| Crystal | Space group | System | Functional | Result |
|---|---|---|---|---|
| YPd2Ga2 | I4/mmm | - | ML-r2SCAN | interband contribution to ε2 at 1.25 eV 21 |
| La4SnBiS2 | P63/mmc | - | ML-r²SCAN+rVV10 | lowest plasmon energy 12 eV |
| Sr3Ta2Al17Cd3Au6 | Pbam | - | ML-r2SCAN | E_form (SOC) -0.4 eV/atom |
| Ba2TmRuO6 | P1 | - | ML-r²SCAN and HSE06 | ionic dielectric constant 21 |
| InGaSe3 | Cc | - | ML-r²SCAN and r²SCAN+rVV10 | optical anisotropy Δn 0.09 |
| PuCrF5 | P4/nmm | - | ML-r²SCAN+U | energy change from FM to the most stable non-FM ordering -4 meV per magnetic atom |
| Rb2HfH2F4 | C2/m | - | ML-r2SCAN | estimated Eg (direct) 5.9 eV |
| Be3Zn4SiP3N11 | Pna21 | - | ML-r2SCAN | wavenumber of the most intense infrared band 844 1/cm |
| Ta4IrC3 | P63/mmc | - | ML-r2SCAN | magnetic moment per atom 0.00 μ_B/atom |
| SrAuZn2Ge | P-42m | - | ML-r2SCAN | C66 19 GPa |
| C11H9Cl2NO5 | Cc | - | ML-r²SCAN+rVV10 | dE_g/dP -86 meV/GPa |
| Fr2AgAlF6 | Fm-3m | - | ML-r²SCAN + spin-orbit coupling | spin splitting ΔEVB 0.0 meV |
| K18Ti2S3NO5 | P4/nmm | - | ML-r2SCAN | ρλ 98 ×10⁻¹⁶ Ω m² |
| Ni2ZnSi | P4/mmm | - | ML-r2SCAN | estimated E_gap with SO coupling 0.0 eV |
| InSbSe3 | P1 | - | ML-r²SCAN+rVV10 shifted to the HSE06 gap | estimated onset energy in excess of the band gap Eg 0.33 eV |
| BaLu6Ge7O24 | P21/m | - | ML-r2SCAN | αe 2.2 |
| TlIn(BO3)2 | R32 | - | ML-r2SCAN | effective LO phonon energy ħω_LO 55 meV |
| Ba2SrIn2As4 | C2/m | temperature: 300 K | ML-r²SCAN+rVV10 | lattice thermal conductivity along [001] 1.3 W/mK |
| Hf6GaSn | I4/mmm | - | ML-r2SCAN | color coordinate L* 78 |
| Mg3Zn18CuSi3Rh15 | Cm | - | ML-r2SCAN | interband contribution to ε2 at 0.5 eV 56 |
| CaPdCu | Imma | - | ML-r2SCAN | ħω_p,min 3.9 eV |
| In3CrSb2(PO4)6 | R3 | - | ML-r²SCAN+U shifted to the HSE06 gap | long-wavelength index of refraction 1.8 |
| Na2CaHgF6 | R3 | - | ML-r2SCAN | band gap Eg neglecting spin-orbit coupling (r2SCAN) 3.7 eV |
| Ni2CrSbO6 | P1 | - | ML-r²SCAN+U | bulk modulus of elasticity 208 GPa |